A fitted model's guesses for possibly hypothetical materials (not simulated directly)

With ML-HSE06, we obtain for Rb2InWF6 (Fm-3m) an estimated band gap of 3.0 eV.
With ML-HSE06, we obtain for orthorhombic ZnTa2O5 (Pmmm, no. 47) an estimated band gap of 0.0 eV.
Calculations on triclinic Y11Ta4ReBr28 (P1, no. 1) with ML-HSE06 yield an estimated band gap of 1.2 eV.
Calculations on tetragonal CeMnPO (P4/nmm, no. 129) with ML-HSE06 yield an estimated band gap of 1.3 eV.
Calculations on orthorhombic Zn2CdNi2O5 (C222, no. 21) with ML-HSE06 yield an estimated band gap of 1.9 eV.
With ML-HSE06, we obtain for trigonal CeCo15In32O72 (P3, no. 143) an estimated band gap of 3.2 eV.
Calculations on orthorhombic MnSrGeO4 (Imma, no. 74) with ML-HSE06 yield an estimated band gap of 2.0 eV.
With ML-HSE06, we obtain for monoclinic Mg4CrHg2TeO12 (P21/c, no. 14) an estimated band gap of 2.9 eV.
Calculations on monoclinic AcBrCl2 (Pm, no. 6) with ML-HSE06 yield an estimated band gap of 5.8 eV.
With ML-HSE06, we obtain for CaTiN2 (Pca21) an estimated band gap of 3.0 eV.
With ML-HSE06, we obtain for triclinic SrIn2GeO6 (P-1, no. 2) an estimated band gap of 3.7 eV.
With ML-GW (G₀W₀@r2SCAN), we obtain for SrTe2RhBr2Cl3 (C2/m) an estimated band gap of 2.0 eV.
With ML-HSE06, we obtain for monoclinic AgScW2O8 (C2/c, no. 15) an estimated band gap of 3.4 eV.
Calculations on monoclinic Zr2Hf3TiN6 (C2/m, no. 12) with ML-HSE06 yield an estimated band gap of 0.0 eV.
With ML-evGW0, we obtain for MgHgO2 (Pmn21) an estimated band gap of 2.2 eV.
With ML-HSE06, we obtain for monoclinic NbRu8Ga7Te8O48 (C2, no. 5) an estimated band gap of 1.6 eV.
Calculations on tetragonal BeF2 (I4/mcm, no. 140) with ML-HSE06 yield an estimated band gap of 10.3 eV.
With ML-HSE06, we obtain for orthorhombic Cs2LiGaSb2 (Ibam, no. 72) an estimated band gap of 1.0 eV.
Calculations on monoclinic LiCo3O6 (C2/m, no. 12) with ML-HSE06 yield an estimated band gap of 2.5 eV.
With ML-HSE06, we obtain for triclinic MgSi2Se5 (P-1, no. 2) an estimated band gap of 2.7 eV.
With ML-HSE06, we obtain for GdYO2Te (I4mm) an estimated band gap of 2.0 eV.
Calculations on Rh4Pd2Pt3 (C2/m) with ML-HSE06 yield an estimated band gap of 0.0 eV.
With ML-G0W0 with spin-orbit coupling, we obtain for monoclinic Cr2O5 (P21/c, no. 14) an estimated band gap of 2.4 eV.
With ML-HSE06, we obtain for monoclinic K3Na4Be8AgCl24 (C2/m, no. 12) an estimated band gap of 5.8 eV.
With ML-HSE06, we obtain for orthorhombic Cu3Ge4As4PdS4 (Pca21, no. 29) an estimated band gap of 0.0 eV.
With ML-HSE06, we obtain for trigonal ZnBe2Te3 (P3m1, no. 156) an estimated band gap of 2.5 eV.
With ML-HSE06, we obtain for trigonal ZnBeSe2 (P3m1, no. 156) an estimated band gap of 3.3 eV.
With ML-HSE06, we obtain for rhombohedral Cu3HgTeI3 (R3m, no. 160) an estimated band gap of 1.2 eV.
With ML-HSE06, we obtain for rhombohedral YGa3(BO3)4 (R32, no. 155) an estimated band gap of 6.8 eV.
With ML-HSE06, we obtain for triclinic Y35BiW6O72 (P1, no. 1) an estimated band gap of 3.3 eV.
Calculations on monoclinic Pr3Nd3N2O6 (C2/m, no. 12) with ML-HSE06 (remark: 4f levels left out) yield an estimated band gap of 2.3 eV.
With ML-HSE06, we obtain for Mn4TeN3 (P63/mmc) an estimated band gap of 0.0 eV.